Rough figures, taken from calculations and perturbed at random

When W in place of one Hf atom paired with a H_i interstitial in monoclinic HfO2 [P21/c] is calculated with approximate HSE06 (remark: some electrons of W_Hf–H_i(-3) may be the host's own), the binding energy associated with W_Hf(-1) + H_i(-1) + e⁻ → W_Hf–H_i(-3) is 0.84 eV.

When Pt on the Si sublattice and a single Si vacancy on neighbouring sites in diamond cubic Si [Fd-3m] is calculated with approximate HSE06, the binding energy with pair and constituents neutral is 2.23 eV.

We ran approximate HSE06 on the Cd_Ga-F_i complex in α-GaN (remark: Cd_Ga–F_i can rearrange into a lower defect; F_i can rearrange into a lower defect) and found that its binding energy with the Fermi level at mid-gap is -0.26 eV.

When the 1NN complex of one Mg atom in place of a host Hf atom with one La atom in place of a host Hf atom in Hf0.5Zr0.5O2 in hafnia's polar orthorhombic form, with Hf and Zr in alternate (001) planes is calculated with approximate HSE06, the energy lowering upon pairing, La_Hf(-1) + Mg_Hf(-2) → La_Hf–Mg_Hf(-3) is -0.1 eV.

We ran approximate HSE06 on an interstitial C atom immediately neighbouring P occupying one C site in 4H-SiC [P63mc] (remark: P_C–C_i(0) is lower with its parts further apart) and found that its fixed-charge binding energy (q = 0) is 0.54 eV.

We ran approximate HSE06 on C on the O sublattice with Cl on the O sublattice as its nearest neighbour in alpha-Al2O3 [R-3c] and found that its binding energy of the complex formed via C_O(0) + Cl_O(+1) → C_O–Cl_O(+1) is 1.1 eV.

When a complex of substitutional Ge on the Al site and one S atom in place of a host N atom at nearest-neighbour separation in 2H-AlN is calculated with approximate HSE06, the defect-pair binding energy for Ge_Al(+1) + S_N(+1) → Ge_Al–S_N(+2) is -0.51 eV.